Estimates, from a fitted model

ML-estimated band gap [electronvolts]
K2ZrPbSe4 is 1.42
BiSI0.6F0.4 is 1.45
Ba2Hf2V3PO16 is 2.93
P2_1/c P2Se2.7S0.3 is 2.35
Sn0.96Si0.04Te is 0.26
SiAg2S3 is 2.77
SrP5O7 is 5.26
TeS3 is 1.99
AsOF is 4.80
P0.7275Pt0.2425S2 is 1.89
Eu3P5O12 is 3.11
Ge3K2MgSe8 is 2.21
FePS4 is 1.70
CdFeBr4 is 3.49
Sn0.2Si0.8S2 is 3.13
LuO6SbCa2 is 4.20